Machine-learning estimates, not calculations

{"formula": "monoclinic HfO₂", "case": "H–Na defect pair (Hᵢ–Naᵢ)", "xc": "ML-DFT-HSE06", "association energy (neutral defects, energy released on pairing) [eV]": 3.38}
{"formula": "theta-Al₂O₃", "case": "Hf–S defect pair (Hf_Al–S_O)", "xc": "estimated DFT-HSE06", "remark": "shallow levels aren't counted", "E(+1/0) - E_VBM [eV]": 5.25}
{"formula": "4H-SiC", "sg": "P63mc", "case": "Bi on Si's site next to P on C's site", "xc": "estimated DFT-HSE06", "association energy ((Bi_Si-P_C)× formed from Bi_Si′ + P_C•, energy released on pairing) [eV]": 0.58}
{"formula": "diamond cubic Si", "sg": "Fd-3m", "case": "Te–Mn defect pair (Te_Si–Mnᵢ)", "xc": "surrogate DFT-HSE06", "association energy (neutral defects, energy released on pairing) [eV]": 0.8}
{"formula": "HfZrO4", "sg": "Pc", "case": "Sc on Hf's site next to Y on Zr's site, an ordered alloy", "xc": "ML-DFT-HSE06", "association energy (neutral defects, energy released on pairing) [eV]": 0.87}
{"formula": "monoclinic ZrO₂", "case": "F–Fe defect pair (Fᵢ–Feᵢ)", "xc": "estimated DFT-HSE06", "association energy (Fermi level at the conduction band minimum, energy released on pairing) [eV]": 0.1}
{"formula": "low quartz (SiO₂)", "case": "Fe–Ge defect pair (Fe_Si–Ge_Si)", "xc": "ML-predicted DFT-HSE06", "remark": "shallow levels aren't counted", "E(-1/-2) - E_VBM [eV]": 7.75}